All values below are estimates from a machine-learned model of what the named method would give, not calculations or measurements. Some random noise has been added.

The short answer is that the estimated HSE06 defect binding energy (pair and separate parts all uncharged, positive means bound) for Si (Fd-3m) containing one Ru atom in place of a host Si atom and Be at a site normally held by Si as nearest neighbours is about 0.6 eV.
For the Au interstitial trapped by the dopant-decorated vacancy ZnV in Ge (Fd-3m), the estimated HSE06 interstitial detachment energy (cost of moving the added interstitial far from the cluster, all species neutral) is about 4.6 eV.
Note that the estimated HSE06 neutral-pair binding energy (positive when the pair is more stable than its separate neutral parts) for the 1NN complex of an extra vanadium atom between lattice sites with Ta at an interstitial site in SiGe (F-43m) is about 0.66 eV.
Estimated HSE06 pair dissociation energy (energy needed to split the neutral pair into isolated neutral defects) for SiGe, ordered as zinc blende (the real alloy is random) with Sb at a site normally held by Si sitting right next to one Cr atom in an interstitial position: -0.1 eV.
For interstitial Sc held at a vacancy whose nearest neighbours include three N in silicon, the incremental binding energy (separate cluster and interstitial minus the combined complex, all neutral) expected from estimated HSE06 is 3.1 eV.
According to estimated HSE06, the defect-pair binding energy (all species neutral, positive for attraction) for substitutional S on the Ge site as a nearest neighbour of an extra N atom between lattice sites in SiGe equals 2.5 eV.
Evaluating the interstitial trapping energy (energy before capture minus energy after, neutral charge states throughout) for the complex formed when O at an interstitial site joins a vacant site bordered by two Ge in substitutional positions in silicon with estimated HSE06 gives about 2.46 eV.
The estimated HSE06 number for the pair binding energy of silicon containing C at an interstitial site and W at an interstitial site as nearest neighbours (remark: all defects neutral) is 1.79 eV.
